A fitted model's guesses for possibly hypothetical materials:

Calculations on Al2NbZn (P-1, triclinic) with ML-DFT (r2SCAN) yield a Debye sound velocity vD of 4.27 km/s.